Estimates, from a fitted model

For each compound: ML-estimated Debye temperature [K]; ML-estimated thermal conductivity [W m⁻¹ K⁻¹]; ML-estimated polycrystalline Young's modulus [GPa]; ML-estimated enthalpy of formation ΔH_f [eV/atom]
BaNi2Ga2: 230 14.8 67 -0.43
MgBi: 160 16.2 40.3 -0.27
Cd2Cs3O6Sb: 230 1.07 60 -1.6
LaMgAsO: 360 4.22 112 -2.3
Al2CuAgTe4: 210 1.70 54 -0.44
N4CrSi3: 800 22.9 297 -1.1
LaRu4Hf12: 220 4.08 110 -0.38
Y2CuSe4: 220 1.45 58 -1.6